Machine-learning estimates, not calculations

Task: estimate the surrogate r²SCAN+rVV10 result for PtCoO$_{2}$(11$\bar{2}$0) [R$\bar{3}$m]/CoB(001) [Pnma].
Answer: work of interfacial separation 2.8 J/m^2

Q: What does surrogate r²SCAN+rVV10 give for Pd$_{2}$Si(11$\bar{2}$1) [P$\bar{6}$2m]/ZnF$_{2}$(101) [P4$_{2}$/mnm] (remark: this method failed a lab check: work of separation)?
A: The work of interfacial separation is 0.9 J/m^2.

Task: estimate the surrogate r²SCAN+rVV10 result for Pm-3m LuMg(100) on P-42m AgIn5Se8(001) (remark: this method failed a lab check: work of separation).
Answer: work of interfacial separation 3 J/m^2

Q: What does surrogate r²SCAN+rVV10 give for Cmcm Nb2B3(010) on P63/mmc Ti(10-10)?
A: The work of interfacial separation is 4.4 J/m^2.

Q: What does surrogate r²SCAN+rVV10 give for CuAl$_{2}$(101) [I4/mcm]/Cu(111) [Fm$\bar{3}$m]?
A: The work of interfacial separation is 2.9 J/m^2.

Q: What does surrogate r²SCAN+rVV10 give for YPt$_{3}$(111) [Pm$\bar{3}$m]/MoO$_{2}$(101) [P4$_{2}$/mnm]?
A: The work of interfacial separation is 2.7 J/m^2.

Task: estimate the surrogate r²SCAN+rVV10 result for NiSi(011) [Pnma]/Pt$_{2}$Ge$_{3}$(100) [Pnma].
Answer: work of interfacial separation 2.7 J/m^2

Q: What does surrogate r²SCAN+rVV10 give for Pm-3n V3Sn(110) on P4/mbm Ta3B2(100)?
A: The work of interfacial separation is 6.2 J/m^2.

Q: What does surrogate r²SCAN+rVV10 give for Ir(001) on Ta-ended TaN(10−12) (tungsten carbide structure) (remark: this method has passed no lab check, and failed one on pairs that react)?
A: The work of separation (WoS) is 6 J/m^2.

Task: estimate the surrogate r²SCAN+rVV10 result for Pt(100) [Fm$\bar{3}$m]/Fe$_{3}$Al$_{2}$Si$_{3}$(001) [P$\bar{1}$] (remark: this method failed a lab check: work of separation).
Answer: work of interfacial separation 5.3 J/m^2

Q: What does surrogate r²SCAN+rVV10 give for Bi$_{2}$OS$_{2}$(001) [P4/nmm]/ZnTe(100) [F$\bar{4}$3m]?
A: The work of interfacial separation is 0.3 J/m^2.

Task: estimate the surrogate r²SCAN+rVV10 result for TaTe$_{2}$(20$\bar{1}$) [C2/m]/Nb$_{2}$Se(001) [C2/m].
Answer: work of interfacial separation 0.7 J/m^2

Q: What does surrogate r²SCAN+rVV10 give for P-3m1 PtTe2(0001) on P63/mmc PtSn(10-10)?
A: The work of interfacial separation is 0.7 J/m^2.

Task: estimate the surrogate r²SCAN+rVV10 result for YNiSb(110) [F$\bar{4}$3m]/HfS$_{3}$(001) [P2$_{1}$/m].
Answer: work of interfacial separation 1.2 J/m^2

Q: What does surrogate r²SCAN+rVV10 give for Pd$_{3}$Sn(110) [Pm$\bar{3}$m]/LiRhO$_{2}$(10$\bar{1}$4) [R$\bar{3}$m] (remark: this method failed a lab check: work of separation)?
A: The work of interfacial separation is 1.9 J/m^2.

Task: estimate the surrogate r²SCAN+rVV10 result for Cu$_{3}$Al(001) [Pmmn]/La(0001) [P6$_{3}$/mmc].
Answer: work of interfacial separation 2.6 J/m^2

Task: estimate the surrogate r²SCAN+rVV10 result for CaPdF$_{6}$(01$\bar{1}$2) [R$\bar{3}$]/CaPtF$_{6}$(01$\bar{1}$2) [R$\bar{3}$].
Answer: work of interfacial separation 0.9 J/m^2

Q: What does surrogate r²SCAN+rVV10 give for AgScSe$_{2}$(0001) [P$\bar{3}$m1]/Ca$_{4}$As$_{2}$O(101) [I4/mmm]?
A: The work of interfacial separation is 1.6 J/m^2.

Task: estimate the surrogate r²SCAN+rVV10 result for I-42d MgSiAs2(001) on Pnnm FeAs2(101).
Answer: work of interfacial separation 1.9 J/m^2

Q: What does surrogate r²SCAN+rVV10 give for HfGe$_{2}$(021) [Cmcm]/MnBi(10$\bar{1}$0) [P6$_{3}$/mmc]?
A: The work of interfacial separation is 1.2 J/m^2.

Task: estimate the surrogate r²SCAN+rVV10 result for Fm-3m ZrC(100) on Immm Nb3B4(101).
Answer: work of interfacial separation 3 J/m^2

Task: estimate the surrogate r²SCAN+rVV10 result for ZrO$_{2}$(110) [Fm$\bar{3}$m]/SnSe(111) [Cmcm].
Answer: work of interfacial separation 0.8 J/m^2

Task: estimate the surrogate r²SCAN+rVV10 result for RbIO$_{3}$(11$\bar{2}$0) [R3m]/ScNiSb(110) [F$\bar{4}$3m].
Answer: work of interfacial separation 2.7 J/m^2

Task: estimate the surrogate r²SCAN+rVV10 result for Tc(0001) [P6$_{3}$/mmc]/Li$_{2}$PdO$_{2}$(001) [Immm] (remark: this method failed a lab check: work of separation).
Answer: work of interfacial separation 1.2 J/m^2

Task: estimate the surrogate r²SCAN+rVV10 result for In(101) [I4/mmm]/Ag$_{2}$SO$_{4}$(001) [Fddd] (remark: this method failed a lab check: work of separation).
Answer: work of interfacial separation 0.9 J/m^2

Task: estimate the surrogate r²SCAN+rVV10 result for V$_{2}$AlC(0001) [P6$_{3}$/mmc]/BaSiN$_{2}$(010) [Cmce] (remark: this method failed a lab check: work of separation).
Answer: work of interfacial separation 0.7 J/m^2

Q: What does surrogate r²SCAN+rVV10 give for Cmcm ZrSi(010) on P63mc CuI(10-10) (remark: this method failed a lab check: work of separation)?
A: The work of interfacial separation is 0.8 J/m^2.

Q: What does surrogate r²SCAN+rVV10 give for Mo(110) [Im$\bar{3}$m]/Gd$_{2}$BiO$_{2}$(101) [I4/mmm]?
A: The work of interfacial separation is 2.1 J/m^2.

Task: estimate the surrogate r²SCAN+rVV10 result for Fm-3m Co2FeAl(111) on Fm-3m Ag(111).
Answer: work of interfacial separation 2.6 J/m^2

Q: What does surrogate r²SCAN+rVV10 give for RuSb$_{2}$(101) [Pnnm]/TmN(100) [Fm$\bar{3}$m]?
A: The work of interfacial separation is 1.5 J/m^2.

Q: What does surrogate r²SCAN+rVV10 give for Fm-3m Pd(111) on Cmcm Sr3Sn2O7(100) (remark: this method failed a lab check: work of separation)?
A: The work of interfacial separation is 1 J/m^2.

Q: What does surrogate r²SCAN+rVV10 give for C2/m Ni3Sn4(001) on Pnma Nb2C(100)?
A: The work of interfacial separation is 2.8 J/m^2.